Q: What does ML-r2SCAN+U+rVV10 shifted to the HSE06 gap give for ordered Rb<sub>0.5</sub>K<sub>0.5</sub>FeBr<sub>4</sub> (space group No. 12)?
A: The ideal solar cell efficiency for a 0.5 μm thick absorber with direct absorption only is 3 %.

Q: What does ML-r2SCAN+rVV10 give for Ca<sub>5</sub>OSe<sub>4</sub> (space group No. 87) (at 300 K)?
A: The Λ<sub>median</sub> of heat-carrying phonons is 29 nm.

Q: What does ML-r²SCAN give for AgScCaF6 (space group P-31c)?
A: The electron effective mass along c is 0.7 m₀.

Q: What does ML-r²SCAN give for CoInY<sub>3</sub> (space group No. 221)?
A: The elastic constant C<sub>44</sub> is 37 GPa.

Task: estimate the ML-r²SCAN result for a ZrCdCsF<sub>7</sub>(110) slab (space group No. 63).
Answer: position of filled surface states above the valence band edge 0.44 eV

Q: What does ML-r²SCAN give for Zn<sub>3</sub>Pd<sub>4</sub>Ca<sub>2</sub>Si (space group No. 115)?
A: The imaginary dielectric function ε<sub>2</sub> (interband only) at 0.75 eV is 61.

Task: estimate the ML-r²SCAN result for AgCu<sub>5</sub>Ni<sub>4</sub> (space group No. 123).
Answer: spin polarization at the Fermi level -44 %

Task: estimate the ML-r²SCAN result for CaLaCuO3Cl (space group P4/nmm) (at 300 K).
Answer: constant-volume volumetric heat capacity ρc_v 2.3 MJ/(m³ K)

Task: estimate the ML-r2SCAN+rVV10 result for TeO (space group P3121).
Answer: total magnetic moment per atom 0.00 μB per atom

Task: estimate the ML-r²SCAN result for Ga<sub>3</sub>MnBa<sub>6</sub> (space group No. 11).
Answer: ħω_p (max) 1.3 eV

Q: What does ML-r²SCAN give for MgMn2YC (space group P4/mmm)?
A: The optical absorption per unit volume of a small spherical particle in water between 700 and 1350 nm is 6.6 μm²/μm³.

Task: estimate the ML-r²SCAN result for SnIrSr (space group No. 198).
Answer: D(E<sub>F</sub>) with spin-orbit interaction 0.7 per eV per atom

Task: estimate the ML-r2SCAN+U result for TlIn6Fe8BiO24 (space group Im-3).
Answer: elastic constant C<sub>12</sub> 144 GPa

Q: What does ML-r2SCAN+rVV10 give for Ca5Te4S (space group Immm)?
A: The electron effective mass along c is 0.5 m₀.

Task: estimate the ML-r²SCAN result for Al<sub>2</sub>PdCo (space group No. 123).
Answer: maximum sphere-projected spin moment 1.0 Bohr magnetons

Q: What does ML-r2SCAN+U give for Zr<sub>2</sub>Al<sub>2</sub>BaO<sub>8</sub> (space group No. 142)?
A: The vibrational free energy F<sub>vib</sub> at T = 50 K is 73 meV atom⁻¹.

Task: estimate the ML-r²SCAN result for strontium palladium molybdenum oxide (SrPdMoO5) (space group P-1) (300 K).
Answer: phonon frequency below which 90% of the heat is carried 196 1/cm

Q: What does ML-r2SCAN shifted to the HSE06 gap+SOC give for U<sub>2</sub>LuRb<sub>3</sub>O<sub>9</sub> (space group No. 164)?
A: The predicted absorption threshold measured from the band-gap energy is 0.36 eV.

Task: estimate the ML-r2SCAN and HSE06 result for K3Pa2Ag3O8 (space group P-1).
Answer: highest longitudinal-optic (LO) polar mode frequency 721 1/cm

Task: estimate the ML-r²SCAN result for ReRbF<sub>6</sub> (space group No. 166).
Answer: CB1–CB2 separation within the CBM spin channel 2.8 eV

Task: estimate the ML-r²SCAN result for Zr<sub>2</sub>Rh<sub>4</sub>La<sub>3</sub>Sb<sub>2</sub> (space group No. 164).
Answer: 550 nm reflectance 46 %

Q: What does ML-r²SCAN give for CuZrSc<sub>4</sub> (space group No. 123)?
A: The 633 nm reflectance is 56 %.

Q: What does ML-r2SCAN with HSE06 band edges give for an Y-site vacancy (VY) in PdYSb (space group No. 216) (in the growth that favours it most) (remark: further charges may be stable)?
A: The energy of formation for net charge -1 with the electron chemical potential at the VBM is 1.6 eV.

Q: What does ML-r²SCAN give for Pt<sub>4</sub>Rh<sub>2</sub>W (space group No. 12)?
A: The resistivity scaling figure of merit ρλ for the best axis is 9 ×10⁻¹⁶ Ω m².